| compound | symmetry | method | estimated E_g [eV] |
|---|---|---|---|
| Se12Cu5In | No. 71 | ML-r2SCAN | 0.0 |